Estimated by a model fitted to DFT

surrogate HSE06 gives yttrium at a hafnium site beside substitutional iron on the hafnium sublattice in monoclinic HfO2 a neutral binding energy of 0.76 eV.

estimated r2SCAN gives Br_i, q = +1 in SnO2 (rutile) a migration barrier of 0.51 eV.

surrogate HSE06 predicts that Ga on Si's site next to interstitial H in 3C-SiC in F-43m has a complex binding energy with E_F at the conduction band's bottom of 0.18 eV.

estimated HSE06 predicts that a nearest-neighbor pair of a vacancy on the oxygen site and a zinc atom occupying a hafnium site in HfZrO4 in Pc (an ordered alloy) has a binding energy for all-neutral constituents of 7.13 eV.

ML-estimated HSE06 gives the nearest-neighbour pair of a single Zn atom replacing Al and the P_N substitutional defect in wurtzite AlN (remark: shallow levels aren't counted) a CBM-referenced depth of ε(0/-1) of 3.69 eV.

estimated HSE06 predicts that interstitial H next to interstitial vanadium (V, which isn't a vacancy) in θ-Al2O3 in C2/m (remark: shallow levels aren't counted) has a transition level above valence band (+1/0) of 4.42 eV.

ML-predicted HSE06 gives Al replacing a Zn atom paired with Be substituting for Zn in InGaZnO4 in P2/m (an ordered alloy) a binding energy with pair and constituents neutral of 0.04 eV.

surrogate HSE06 predicts that one Ta atom in place of a host Ga atom and C substituting for O side by side in beta-Ga2O3 in C2/m has a binding energy for E_F pinned at mid-gap of -0.74 eV.

estimated HSE06 predicts that F migration by the interstitial mechanism in GaP in F-43m (zinc-blende, charge +1) has a rate-limiting migration barrier of 1.96 eV.

estimated HSE06 gives a nearest-neighbor pair of a Ti atom occupying a Sc site and N replacing an O atom in C-type Sc2O3 (remark: shallow levels aren't counted) a transition level above valence band (+4/+3) of 1.02 eV.

ML-HSE06 gives a nearest-neighbor pair of Ti substituting for In and a Sc_In substitution in zinc-blende InP a fixed-charge binding energy for Sc_In(0) + Ti_In(+1) → Sc_In–Ti_In(+1) of 0.01 eV.

ML-HSE06 predicts that Zn occupying one In site and a vacancy on the In sublattice side by side in bixbyite In2O3 has a binding energy for all-neutral constituents of 1.29 eV.

estimated HSE06 predicts that the Re_Si-Re_Si complex in β-Si3N4 has a binding energy of the -1 complex of 1.35 eV.

ML-predicted HSE06 predicts that the Sb_Ge-Ni_i pair in argutite (GeO2) (remark: shallow levels aren't counted) has a ε(+3/+2) referenced to the valence band edge of 1.38 eV.

ML-HSE06 gives As on Si's site next to O on Si's site in silicon a binding energy of the complex formed via As_Si(+1) + O_Si(-1) → As_Si–O_Si(0) of 1.62 eV.

estimated HSE06 predicts that scandium substituting for zinc next to a potassium interstitial in zinc-blende ZnSe has a binding energy of the complex formed via Sc_Zn(+1) + K_i(+1) → Sc_Zn–K_i(+2) of -0.29 eV.

ML-estimated HSE06 gives an oxygen interstitial beside a lithium interstitial in α-quartz SiO2 a binding energy (positive if they attract) (Fermi level at the conduction band's bottom) of 1.01 eV.

ML-predicted HSE06 gives Ba on B's site next to N on B's site in h-BN a binding energy (attraction positive) for Ba_B(-1) + N_B(0) → Ba_B–N_B(-1) of 1.58 eV.

ML-r2SCAN gives interstitial Cl atoms carrying total charge -1 in MgO (rock-salt) a migration energy of 1.46 eV.

surrogate HSE06 predicts that Hf on Zn's site next to Si on S's site in zinc-blende ZnS has a Fermi-level-dependent binding energy at the valence band's top of -0.37 eV.

ML-predicted HSE06 gives interstitial Al in charge state +1 in InGaAs2 in P-4m2 (ordered zinc-blende) a migration barrier of 0.94 eV.

surrogate HSE06 predicts that a complex of an extra, interstitial C atom and a F interstitial in alpha-CaF2 has a complex binding energy, C_i(+1) + F_i(-1) → C_i–F_i(0) of 0.97 eV.

ML-predicted HSE06 predicts that the Mg_Ga-Mn_i complex in wurtzite GaN (remark: shallow levels aren't counted) has a transition level above valence band (+1/0) of 2.21 eV.

ML-HSE06 predicts that a single Te vacancy next to substitutional Ti on the Cd site in zinc-blende CdTe (remark: shallow levels aren't counted) has a transition level above valence band (+3/+2) of 0.11 eV.